Machine-learning estimates, not calculations

We ran ML-r2SCAN+rVV10 on the face-centered cubic Pd(110)/monoclinic LaTaO4(001) interface (remark: this method failed a lab check: work of separation) and found that its work of separation W_sep is 1.36 J/m2.
When I4/mmm VNi3(001) on I4/mcm W2B(001) is calculated with ML-r2SCAN+rVV10, the work of separation W_sep is 6.49 J/m2.
When the rhombohedral KDyS2(10-14)/high-temperature BaGeO3(001) interface is calculated with ML-r2SCAN+rVV10, the work of separation W_sep is 0.63 J/m2.
We ran ML-r2SCAN+rVV10 on the D88 Ti5Si3(10-10)/bct In(110) interface and found that its work of separation W_sep is 2.65 J/m2.
When the SrHfO3(001)/Ni(111) interface is calculated with ML-r2SCAN+rVV10 (remark: this method failed a lab check: a work of adhesion's change between two substrates), the work of separation W_sep is 1.55 J/m2.
We ran ML-r2SCAN+rVV10 on P6/mmm NbAu2(11-20) on C2/c Bi2Se3O10(110) (remark: this method failed a lab check: work of separation) and found that its work of separation W_sep is 2.55 J/m2.
When the hexagonal VP(10-10)/hexagonal Ru(0001) interface is calculated with ML-r2SCAN+rVV10, the work of separation W_sep is 3.91 J/m2.
When the hexagonal Nb3S4(10-10)/cubic PbTe(110) interface is calculated with ML-r2SCAN+rVV10 (remark: this method failed a lab check: work of separation), the work of separation W_sep is 1.21 J/m2.
When the CdI2-type PdTe2(0001)/monoclinic Ni3Sn4(001) interface is calculated with ML-r2SCAN+rVV10, the work of separation W_sep is 1.24 J/m2.
When the LaGaO3(010)/Y(0001) interface is calculated with ML-r2SCAN+rVV10 (remark: this method failed a lab check: a work of adhesion's change between two substrates), the work of separation W_sep is 3.86 J/m2.
When the face-centered cubic Ag(111)/rhombohedral Zr3O(10-11) interface is calculated with ML-r2SCAN+rVV10, the work of separation W_sep is 2.36 J/m2.
We ran ML-r2SCAN+rVV10 on the cubic LaSn3(111)/face-centered cubic Au(100) interface and found that its work of separation W_sep is 2.18 J/m2.